Note: every value here is a machine-learned estimate of the named method's result; none was calculated or measured. Some random noise has been added.

In this work, the binding energy Eb for neutral defects (isolated defects minus complex) for the silicon-scandium pair (SiO–ScZr) in monoclinic zirconia at the ML-estimated HSE level is 1.67 eV.
Going by ML-estimated HSE, the total binding energy for a vacancy whose nearest neighbours include two C and one Zn in diamond-cubic Ge (Fd-3m) (remark: all defects neutral) should be 1.13 eV.
For the association energy (neutral defects, isolated defects minus complex) of a zinc-on-magnesium substitution complexed with a gallium-on-magnesium substitution in magnesium oxide, ML-estimated HSE yields 1.3 eV.
[ML-estimated HSE] The neutral-interstitial binding energy for vanadium at an interstitial site attached to a vacancy decorated with one Al on adjacent substitutional sites in Ge is 2.4 eV.
For the relaxed interfacial work of separation for Pt (111)/La-terminated X1 oxyorthosilicate-structured La2SiO5 (010) with Ti at 1/2 monolayer coverage between film and substrate (remark: not checked against measurements), the ML-estimated r²SCAN value is 1.1 J/m².
What does ML-estimated HSE give for the complex binding energy (neutral defects, positive if bound) of Pd on B's site next to interstitial B in h-BN (P63/mmc)? 8.0 eV.
We report the ML-estimated HSE pairing energy (isolated defects minus complex) for neutral pair from neutral constituents for an Al–Si defect pair (Al_i–Si_Ga) in wurtzite GaN as 0.5 eV.
Method: ML-estimated r²SCAN; property: dopant segregation energy (positive if the dopant prefers the semiconductor interior to every interface site); structure: N on the Si sublattice at the interface of Si (111) with an overlayer of TaB2 (AlB2 type) (remark: an idealized interface); value: about -2.75 eV.
Going by ML-estimated HSE, the association energy for neutral defects (positive = bound) for the Li_i–Au_i pair in zincblende Si0.5Ge0.5 (F-43m, No. 216, alloy with ordered site occupancy) should be 0.63 eV.
ML-estimated HSE binding energy (neutral pair relative to its separate neutral parts, positive if bound) for an added Pt atom on top of the layer and the H adatom on neighbouring sites in 1L MoS2: about 2.49 eV.
ML-estimated HSE puts the association energy for neutral pair from neutral constituents (> 0 is attractive) for F_{i}–Mn_{Si} in zinc-blende Si0.5Ge0.5 (ordered mixed crystal) at 1.53 eV.
For Li on Ge's site next to interstitial Cu in alpha-quartz GeO2 (P3121), the Eb for neutral pair from neutral constituents (positive means attraction) at the ML-estimated HSE level of theory is 6.1 eV.
Within ML-estimated r²SCAN, the best-site segregation energy (interface minus semiconductor interior) for an interstitial N atom at the junction of ZrVSi and Si (110) (remark: an idealized interface) comes to about -2.3 eV.
